Surrogate-model predictions

formula; symmetry; case; functional; association energy for (Re_Hf-Na_i)^••• from Re_Hf^•• + Na_i^• (positive = bound) [eV]
HfO2; Pca21; Re on Hf's site next to interstitial Na; ML-predicted DFT-HSE06; -0.1